ML estimates:

- F-43m BP(111)B on Fm-3m GeTe(111): ML-r²SCAN+rVV10 with HSE06 band edges hole barrier from BP into GeTe -0.72 eV
- Na3Li2Re5O10F20 (#113): ML-DFT-HSE06 high-frequency dielectric constant ε∞ 2.28
- TiV2Tc2Co (Cmmm): ML-DFT-r2SCAN incompressibility 226 GPa
- Mg(OH)Cl (#186): ML-r²SCAN+rVV10 hole effective mass mp* 2.75 m_0
- C6Se3V6(11-20) surface (#176): ML-r²SCAN+rVV10 γ_surf 0.86 J m⁻²
- Pd3As2Se8 (#148), Se-site vacancy: ML-DD-RSH-CAM (remark: further charges may be stable) (0/−1) level relative to the valence band maximum 1.36 eV
- GaS monolayer in contact with AuIn2 (111): ML-r²SCAN+rVV10 with HSE06 band edges (remark: this method failed a lab check) ΦBn 0.60 eV
- Tb2O2Te (#139), Te vacancy hopping, ion charge: 2, path: the easiest: ML-HSE06 on a learned potential's paths Em 1.23 eV
- MgIn2S4 (100)/HgCdO2 (11-1): ML-r²SCAN+rVV10 (remark: this method failed a lab check) interfacial work of separation 0.78 J m⁻²
- Cu (111)/IrF3 (10-11): ML-r²SCAN+rVV10 (remark: this method failed a lab check) interfacial work of separation 1.91 J m⁻²
- HgSeO2F2 (Cmcm), (100) surface: ML-DFT-r2SCAN γ_surf 0.17 J m⁻²
- TiH19C20Cl5O4 (#14): ML-r²SCAN+rVV10 incompressibility 12.6 GPa
- Ba11Sr4CeO16(103) surface (#139): ML-DFT-r2SCAN γ_surf 0.48 J m⁻²
- NiGaO(YO3) (#62): ML-DFT-r2SCAN rigidity modulus 75 GPa
- GaP–Si1−xGex (x = 0.5) heterointerface grown on InP(110): ML-HSE06 + spin-orbit coupling (remark: this method failed a lab check) electron barrier from GaP into Si0.5Ge0.5 -0.14 eV
- BaAc2ZnO5(112) surface (#140), from the bulk band edges: ML-DFT-HSE06 ionization potential 5.14 eV
- amorphous As37Ga37Se26: ML-DFT-r2SCAN (remark: a learned potential made the glass) static dielectric constant 14.6
- PdAs2 (111)/Zr3Te (100): ML-r²SCAN+rVV10 (remark: this method failed a lab check) interfacial work of separation 3.31 J m⁻²
- amorphous Ge33Te32La35: ML-r²SCAN+rVV10 (remark: a learned potential made the glass) formation energy per atom (E_form) -0.93 eV atom⁻¹
- SrZnSe2 (#2), Se-site vacancy, in the growth that favours it most: ML-r²SCAN+rVV10 with HSE06 band edges (remark: further charges may be stable) defect formation energy E^f for a mid-gap Fermi level 1.87 eV
- alpha-Ge3N4, Si-on-N substitution: ML-r²SCAN with HSE06 band edges (remark: further charges may be stable) (0/−1) level relative to the valence band maximum 2.59 eV
- CoAl (111)/Ta3N5 (001): ML-r²SCAN+rVV10 (remark: this method failed a lab check) interfacial work of separation 3.33 J m⁻²
- YSi (010) (CrB type) with a La (111) overlayer: ML-r²SCAN+rVV10 (remark: this method failed a lab check) interfacial work of separation 1.78 J m⁻²
- non-crystalline gallium-arsenic-tellurium-selenium (13 at.% Ga, 23 at.% As, 23 at.% Te and 41 at.% Se): ML-r²SCAN+rVV10 (remark: a learned potential made the glass) density (d) 4.88 g cm⁻³